Values estimated by a neural network for possibly hypothetical materials (not calculations):

Y3NbO4Te3 in Pna21 by ML-r2SCAN with spin–orbit coupling -> band gap E_g including spin-orbit coupling (r2SCAN) 0.9 eV
C12H9BrCl3IO in #159 by ML-r2SCAN with spin–orbit coupling -> band gap E_g including spin-orbit coupling (r2SCAN) 3.4 eV
zircon-type ErAsO4 by ML-r2SCAN with spin–orbit coupling (remark: 4f levels left out) -> band gap E_g including spin-orbit coupling (r2SCAN) 4.9 eV
Ba3Mg3Cr2N8 in #19 by ML-r2SCAN with spin–orbit coupling -> band gap E_g including spin-orbit coupling (r2SCAN) 1.7 eV
Rb2LaNpO6 in P21/c by ML-r2SCAN with spin–orbit coupling -> band gap E_g including spin-orbit coupling (r2SCAN) 1.0 eV
H18C22Br5Cl5O12 in #1 by ML-r2SCAN with spin–orbit coupling -> band gap E_g including spin-orbit coupling (r2SCAN) 2.8 eV
CdCa2O2Cl2 in #2 by ML-r2SCAN with spin–orbit coupling -> band gap E_g including spin-orbit coupling (r2SCAN) 3.9 eV
BiMgVO5 in #33 by ML-r2SCAN with spin–orbit coupling -> band gap E_g including spin-orbit coupling (r2SCAN) 3.3 eV
C12H12Br2CdN2O2 in #2 by ML-r2SCAN with spin–orbit coupling -> band gap E_g including spin-orbit coupling (r2SCAN) 2.6 eV
K3IF2 in #71 by ML-r2SCAN with spin–orbit coupling -> band gap E_g including spin-orbit coupling (r2SCAN) 4.4 eV
Y2Mn2Te5 in #12 by ML-r2SCAN with spin–orbit coupling -> band gap E_g including spin-orbit coupling (r2SCAN) 0.8 eV
AuVO4 in #9 by ML-r2SCAN with spin–orbit coupling -> band gap E_g including spin-orbit coupling (r2SCAN) 1.7 eV
GdSnSbO6 in P-31c by ML-r2SCAN with spin–orbit coupling -> band gap E_g including spin-orbit coupling (r2SCAN) 3.8 eV
CaPbHg2F8 in I-4m2 by ML-r2SCAN with spin–orbit coupling -> band gap E_g including spin-orbit coupling (r2SCAN) 2.7 eV
LiPaGeSe4 in #74 by ML-r2SCAN with spin–orbit coupling -> band gap E_g including spin-orbit coupling (r2SCAN) 0.8 eV
KSi8As3 in #12 by ML-r2SCAN with spin–orbit coupling -> band gap E_g including spin-orbit coupling (r2SCAN) 0.9 eV
Rb12Sr4Hf4Se2O15 in #29 by ML-r2SCAN with spin–orbit coupling -> band gap E_g including spin-orbit coupling (r2SCAN) 0.7 eV
ZnBr2 in I41/amd by ML-r2SCAN with spin–orbit coupling -> band gap E_g including spin-orbit coupling (r2SCAN) 3.7 eV
C3H16N6O2Se3 in #15 by ML-r2SCAN with spin–orbit coupling -> band gap E_g including spin-orbit coupling (r2SCAN) 2.9 eV
Bi4O5I2 in #4 by ML-r2SCAN with spin–orbit coupling -> band gap E_g including spin-orbit coupling (r2SCAN) 2.2 eV
BaSc2ZrS6 in C2/m by ML-r2SCAN with spin–orbit coupling -> band gap E_g including spin-orbit coupling (r2SCAN) 1.7 eV
K3AlSe3 in #14 by ML-r2SCAN with spin–orbit coupling -> band gap E_g including spin-orbit coupling (r2SCAN) 3.1 eV
Ca2HgO2F2 in #12 by ML-r2SCAN with spin–orbit coupling -> band gap E_g including spin-orbit coupling (r2SCAN) 3.0 eV
FrMgAlF6 in #74 by ML-r2SCAN with spin–orbit coupling -> band gap E_g including spin-orbit coupling (r2SCAN) 7.7 eV
LiAlSiTe4 in #6 by ML-r2SCAN with spin–orbit coupling -> band gap E_g including spin-orbit coupling (r2SCAN) 1.0 eV
C13H8Br2ISrO in #2 by ML-r2SCAN with spin–orbit coupling -> band gap E_g including spin-orbit coupling (r2SCAN) 1.3 eV
RbFr2Br3 in #164 by ML-r2SCAN with spin–orbit coupling -> band gap E_g including spin-orbit coupling (r2SCAN) 4.5 eV
ordered Ba0.75Sr0.25O in #38 by ML-r2SCAN with spin–orbit coupling -> band gap E_g including spin-orbit coupling (r2SCAN) 2.5 eV
Fr12I5Br2Cl5 in C2/m by ML-r2SCAN with spin–orbit coupling -> band gap E_g including spin-orbit coupling (r2SCAN) 3.7 eV
RaGa2SnS8 in #2 by ML-r2SCAN with spin–orbit coupling -> band gap E_g including spin-orbit coupling (r2SCAN) 1.6 eV
Cs6Rb4Hf5Cl25F5 in I-42m by ML-r2SCAN with spin–orbit coupling -> band gap E_g including spin-orbit coupling (r2SCAN) 4.6 eV
Ge15H14Al2 in P-1 by ML-r2SCAN with spin–orbit coupling -> band gap E_g including spin-orbit coupling (r2SCAN) 1.4 eV